These calculated values have been blurred a little, so none is exact.

The entry for Im-3m Cr(110) on I4/mmm VNi3(112) records the approximate r2SCAN+rVV10 work of separation (WoS) as about 4.86 J/m^2.
For CuAu(101) on RhSi(001) (FeSi structure), the interfacial cleavage energy at the approximate r2SCAN+rVV10 level of theory is about 2.69 J/m^2.
For the work of separation (WoS) of tetragonal RuIn3(101) deposited on tetragonal SnO2(110), approximate r2SCAN+rVV10 yields about 1.6 J/m^2.
For a system consisting of P42/mnm TiO2(110) on F-43m BP(110), the approximate r2SCAN+rVV10 work of separation (WoS) is 0.73 J/m^2.
The approximate r2SCAN+rVV10 functional places the work of separation (WoS) for D8m W5Si3(100) deposited on body-centered cubic Mo(100) at about 4.3 J/m^2.
System: cubic ScSe(100) deposited on rhombohedral CdCN2(01-12) (remark: this method failed a lab check: work of separation); functional: approximate r2SCAN+rVV10; work of separation (WoS): 0.3 J/m^2.
In approximate r2SCAN+rVV10, the work of separation (WoS) associated with cubic Sc2O3(100) deposited on orthorhombic AlGaN2(010) [wurtzite (10-10)] is about 1.01 J/m^2.
